triclinic V3InBi2O12 (vanadium indium bismuth oxide) (P-1, triclinic); ML-DFT (r2SCAN); strongest infrared line's intensity 3352 km/mol
tetragonal Zn5TeO4 (I-4m2, tetragonal); ML-DFT (r2SCAN); strongest infrared line's intensity 2118 km/mol
monoclinic KBS4O14 (Cc, monoclinic); ML-DFT (r2SCAN); strongest infrared line's intensity 1558 km/mol
orthorhombic SnPO4F (Pnma, orthorhombic); ML-DFT (r2SCAN); strongest infrared line's intensity 1314 km/mol
tetragonal CuCa2TeO6 (I4/mmm, tetragonal); ML-r2SCAN and HSE06; strongest infrared line's intensity 1782 km/mol
monoclinic Nb2Ta4Se3O18 (C2/c, monoclinic); ML-r2SCAN+rVV10 and r2SCAN; strongest infrared line's intensity 5173 km/mol
rhombohedral MnSnLa2O6 (R-3, rhombohedral); ML-r2SCAN+U and HSE06; strongest infrared line's intensity 2169 km/mol
monoclinic Cd2Mg2TeSe3 (C2, monoclinic); ML-r2SCAN+rVV10 and r2SCAN; strongest infrared line's intensity 330 km/mol
monoclinic W2Ni3Y2Ca6O19 (C2, monoclinic); ML-r2SCAN+U; strongest infrared line's intensity 2796 km/mol
La6SeO12 (R-3); ML-DFT (r2SCAN); strongest infrared line's intensity 4653 km/mol
PH4TaO3 (Pbcm); ML-r2SCAN+rVV10 and r2SCAN; strongest infrared line's intensity 1204 km/mol
tetragonal SrO2 (strontium oxide) (I4/mmm, tetragonal); ML-DFT (r2SCAN); strongest infrared line's intensity 542 km/mol
triclinic Li2S2O7 (P-1, triclinic); ML-DFT (r2SCAN); strongest infrared line's intensity 1090 km/mol
Ba2TiS4 (I4/mmm); ML-r2SCAN+rVV10 and r2SCAN; strongest infrared line's intensity 3557 km/mol
tetragonal SrSiHO2 (P4/mmm, tetragonal); ML-r2SCAN and HSE06; strongest infrared line's intensity 2265 km/mol
tetragonal MnBaPF (P4/nmm, tetragonal); ML-PBEsol+U; strongest infrared line's intensity 549 km/mol
Sr3CrN4 (Pmn21); ML-DFT (r2SCAN); strongest infrared line's intensity 2344 km/mol
tetragonal ScPrRbPSe8 (P-42c, tetragonal); ML-r2SCAN+rVV10 and r2SCAN; strongest infrared line's intensity 541 km/mol
monoclinic MgSr2SbN (P21/m, monoclinic); ML-r2SCAN+rVV10 and r2SCAN; strongest infrared line's intensity 1112 km/mol
rhombohedral NiIn3O6 (nickel indium oxide) (R-3, rhombohedral); ML-r2SCAN+U and HSE06; strongest infrared line's intensity 1884 km/mol
cubic Rb2UBr6 (rubidium uranium bromide) (Fm-3m, cubic); ML-r2SCAN+U and HSE06; strongest infrared line's intensity 446 km/mol
WP2Se4O2 (P3m1); ML-r2SCAN+rVV10 and r2SCAN; strongest infrared line's intensity 1897 km/mol
tetragonal BaSeO2 (P-421m, tetragonal); ML-r2SCAN+rVV10 and r2SCAN; strongest infrared line's intensity 629 km/mol
rhombohedral Co3Ta2P6O23 (R3, rhombohedral); ML-PBEsol+U; strongest infrared line's intensity 6476 km/mol